According to ML-r2SCAN shifted to the HSE06 gap, Y3MnGaS7 [No. 173] has a static index of refraction (electronic only) of 2.5.